At the ML-r2SCAN+U level, trigonal Cu₂Mo₃PbO₁₂ in P3̄1c, no. 163 shows a volume dependence of the magnetic moment, ∂ln m/∂ln V of 0.0.
At the ML-r²SCAN level, rhombohedral GdCo₃ in R3̄m, no. 166 shows a volume dependence of the magnetic moment, ∂ln m/∂ln V of 0.5.
At the ML-r²SCAN level, CrCo4Al5 in P4/mmm shows a volume dependence of the magnetic moment, ∂ln m/∂ln V of 2.2.
At the ML-r²SCAN level, orthorhombic Hf₄AlIn₃Co₄ in Cmcm, no. 63 shows a volume dependence of the magnetic moment, ∂ln m/∂ln V of 3.1.
According to ML-r2SCAN+rVV10, trigonal C₉H₄CrF₂O₄ in P3̄, no. 147 has a volume dependence of the magnetic moment, ∂ln m/∂ln V of 0.0.
At the ML-r2SCAN+U level, trigonal Sr₃TlRu₂O₉ in P3̄m1, no. 164 shows a volume dependence of the magnetic moment, ∂ln m/∂ln V of 0.3.
According to ML-r²SCAN, Nd2Mn3Sb4Se12 in P-1 (remark: 4f moments left out) has a volume dependence of the magnetic moment, ∂ln m/∂ln V of 0.1.
According to ML-r2SCAN+U, triclinic Pb₂CuTeO₆ in P1̄, no. 2 has a volume dependence of the magnetic moment, ∂ln m/∂ln V of 0.1.
According to ML-r²SCAN, tetragonal ZrPd₄Fe in P4/mmm, no. 123 has a volume dependence of the magnetic moment, ∂ln m/∂ln V of 0.4.
At the ML-r2SCAN+U level, trigonal K₃CrCl₆ in P3̄1c, no. 163 shows a volume dependence of the magnetic moment, ∂ln m/∂ln V of 0.0.
According to ML-r²SCAN, cubic Cu₁₅Ge in Pm3̄m, no. 221 has a volume dependence of the magnetic moment, ∂ln m/∂ln V of 1.4.
At the ML-r2SCAN+rVV10 level, orthorhombic ZnNi₃S₄ in Pca2₁, no. 29 shows a volume dependence of the magnetic moment, ∂ln m/∂ln V of 1.7.
According to ML-r²SCAN, hexagonal Sc₃NiZn₈ in P6̄m2, no. 187 has a volume dependence of the magnetic moment, ∂ln m/∂ln V of 0.9.
According to ML-r²SCAN, hexagonal Hf₃Zr₄Ti₂Ni₉Ir₁₈ in P6₃/mmc, no. 194 has a volume dependence of the magnetic moment, ∂ln m/∂ln V of 5.1.
At the ML-r²SCAN level, orthorhombic La₂RuS₅ in Pbca, no. 61 shows a volume dependence of the magnetic moment, ∂ln m/∂ln V of 1.5.